Machine-learning estimates, not calculations

[ML-predicted HSE] 4H-SiC, Zn-H pair (Zn_{C}–H_{i}): E_b for (Zn_{C}–H_{i}) (q = 0) formed from Zn_{C} (q = -1) + H_{i} (q = +1) (> 0 is attractive) = 1.92 eV